# Learned estimates of DFT results (not simulated directly)

| Crystal | Space group | Functional | Predicted band gap with spin-orbit coupling [eV] |
|---|---|---|---|
| K4Sr3O10 | I4/mmm | ML-r2SCAN | 2.61 |
| SrPt2 | I4_1/amd | ML-r2SCAN | 0.00 |
| Co4NiO4 | I4/mmm | ML-r2SCAN | 0.05 |
| Ti4Ta3N8 | P-1 | ML-r2SCAN | 0.01 |
| La2Au3Ga4Bi | P-4m2 | ML-r2SCAN | 0.00 |
| In2Ga4Zr3O15 | P21/m | ML-HSEsol | 4.42 |
| Rb2NbAl2Tl3S11 | P21 | ML-HSE06 | 2.41 |
| La4Al4Ga3NiPt4 | P-1 | ML-r2SCAN | 0.00 |
| Rb6Fe2Se3SBr20 | P2_1/c | ML-r²SCAN+rVV10 | 1.35 |
| Rh2Pt5Ag | Pbam | ML-r2SCAN | 0.00 |
| Tl3TaO4 | I-43m | ML-r²SCAN+rVV10 | 2.62 |
| TlFe2GaF6 | R-3 | ML-HSE06 | 2.90 |